Estimates, from a fitted model

Columns: ML-estimated Debye temperature θ_D [kelvin]; ML-estimated highest zone-centre phonon frequency [cm⁻¹]; ML-estimated total thermal conductivity [W/(cm K)]; ML-estimated formation enthalpy [eV/atom]; ML-estimated melting point [K]
GdIr | 206, 164, 0.195, -0.70, 2007
Cr6Co5NiO16 | 537, 671, 0.055, -2.0, 1959
ZrTiNbVAu | 279, 287, 0.151, -0.27, 1582
SrMg2Si2 | 427, 342, 0.058, -0.38, 1463
Nb0.91Hf0.09 (Im-3m, cubic) | 248, 213, 0.259, -0.05, 2518
BiPd2 | 175, 175, 0.181, -0.30, 1118
SrCu2SnS2Se2 (P3221, trigonal) | 244, 336, 0.0091, -0.9, 1134
Be4GePt | 499, 701, 0.263, -0.34, 1571
CdSi | 266, 322, 0.243, 0.09, 770
ZnSi | 408, 355, 0.184, 0.01, 777
AlInN2 | 557, 745, 0.275, -0.8, 2085
Na0.018Li0.282TaS2 | 251, 440, 0.0294, -1.3, 1650
Nb6Ir6C | 342, 445, 0.088, -0.52, 2242
Ba4LiH6Br3 | 229, 1047, 0.0130, -1.3, 1019
Zr0.25Ni2Sn2.75 | 296, 257, 0.203, -0.32, 1266
TmSiRh | 335, 350, 0.139, -1.1, 2083
YbSiRh | 265, 354, 0.124, -1.0, 1754
V5Se4 (I4/m, tetragonal) | 331, 306, 0.0348, -0.79, 1743
GdS0.648O0.072Bi1.91 | 152, 230, 0.089, -1.1, 1226
Mn5As | 368, 320, 0.065, -0.16, 1346
Pd0.1Rh0.9 | 440, 241, 1.07, 0.01, 2009
Ca3Ta2ZnO9 | 430, 834, 0.0198, -3.1, 2022
TiGe0.95Si0.05Ru2 | 493, 278, 0.105, -0.75, 2142
GeIrO4 | 504, 831, 0.186, -1.3, 1523
Mg(MnPt)6 | 309, 267, 0.300, -0.52, 1776
LuV4Si2 | 464, 453, 0.081, -0.54, 2009
Dy3Ni4Se4 | 261, 234, 0.0480, -1.1, 1630
Ta4.77Te2.4O1.6 (I4/m) | 207, 488, 0.0293, -0.9, 1948
BaRhIn5 (P4/mmm, tetragonal) | 211, 176, 0.320, -0.45, 1137
NbMoCo | 394, 329, 0.144, -0.12, 1829
CeEu2Zn7As7 | 261, 235, 0.0213, -0.76, 1461
K3VC2H2S10 | 205, 1766, 0.0100, -0.60, 596